Formula & Functional & Remark & Modulus of elasticity [GPa] \\
\hline
amorphous Ge$_{49}$As$_{40}$S$_{11}$ (at.%) & ML-r²SCAN+rVV10 & a learned potential made the glass & 53 \\
amorphous HfO$_2$-TeO$_2$ (molar ratio 73:27) & ML-r²SCAN+rVV10 & a learned potential made the glass & 104 \\